Crystal; Symmetry; System; Theory; Remark; Result
hexagonal Ti(0001) deposited on tetragonal CaGeN2(001); -; -; ML-r2SCAN+rVV10 with HSE06 band edges; this method failed a lab check; electron barrier 1.59 eV
Cs2SrZn2S4; C2/m; -; ML-DFT-HSE06; -; estimated band gap 3.30 eV
TmNi2B2(310) slab; C2/c; -; ML-DFT-r2SCAN; -; work function 4.14 eV
Sc3PdAl2; Fd-3m; -; ML-r2SCAN, quasi-harmonic to first order; -; mean linear thermal expansion at 300 K by r2SCAN 11.0 10⁻⁶/K
melt-quenched amorphous SiC1.088N0.853 (density 2.359 g/cm³); -; -; ML-DFT-r2SCAN; a learned potential made the glass; static dielectric constant 9.7
rhombohedral TlErS2(0001) on top of SnSe(100) (Pnma); -; -; ML-r2SCAN+rVV10; this method failed a lab check; work of separation 0.26 J/m²
FAu3; Pm-3m; (110) surface; ML-DFT-r2SCAN; -; work function 5.59 eV
ZrNi3 contact to 6H-SiC(000-1); -; -; ML-r2SCAN with HSE06 band edges; this method failed a lab check; electron barrier 1.13 eV
Ge3TeSeS; P-1; -; ML-r2SCAN+rVV10; -; hole mass 0.45 m_e
Sr4In4Ni5Sb4Au5; P312; -; ML-DFT-r2SCAN; -; phonon-limited resistivity at 300 K 31.9 μΩ cm
Ca2FeZrO6; P21/c; -; ML-r2SCAN+U; -; bulk modulus 163 GPa
TiRu contact to 6H-SiC(000-1); -; -; ML-r2SCAN with HSE06 band edges; this method failed a lab check; electron barrier 1.49 eV
Pd3Zn2; P4/mmm; -; ML-DFT-r2SCAN; -; plasma frequency 6.15 eV
Sr2CuMgO2Se2; F-43m; -; ML-DFT-HSE06; -; estimated band gap 0.00 eV
Ru5In; R32; -; ML-DFT-r2SCAN; -; formation energy 0.13 eV per atom
Hf3Co6Si2; Im-3m; -; ML-DFT-r2SCAN; -; plasma frequency 1.95 eV